Estimated by a model fitted to DFT

With surrogate r²SCAN+rVV10, we obtain for P-6m2 WN(10-10) on Fm-3m GeTe(110) (remark: this method failed a lab check: work of separation) an interfacial work of separation of 0.6 J/m2. Calculations on the orthorhombic Gd3NbO7(100)/cubic InAs(110) interface with surrogate r²SCAN+rVV10 yield an interfacial work of separation of 1.04 J/m2. With surrogate r²SCAN+rVV10, we obtain for I-42m Cu2CdGeTe4(110) on Ama2 Sr2GeSe4(010) an interfacial work of separation of 0.62 J/m2. With surrogate r²SCAN+rVV10, we obtain for the hexagonal ZnO(11-20)/orthorhombic AlInN2(100) [wurtzite (11-20)] interface an interfacial work of separation of 3.67 J/m2. With surrogate r²SCAN+rVV10, we obtain for C2/m Ni3Sn4(001) on I4/mmm Ba2ZnN2(001) (remark: this method failed a lab check: work of separation) an interfacial work of separation of 1 J/m2. With surrogate r²SCAN+rVV10, we obtain for Ca(111) on TiSi(110) (FeB type) (remark: this method has passed no lab check, and failed one on pairs that react) an interfacial work of separation of 1.85 J/m2. Calculations on the TaN(11-20) (P-6m2)/hexagonal YSi2(10-11) interface with surrogate r²SCAN+rVV10 yield an interfacial work of separation of 2.68 J/m2. With surrogate r²SCAN+rVV10, we obtain for the tetragonal CuGaS2(110)/β-Mg2Si(110) interface an interfacial work of separation of 1.04 J/m2.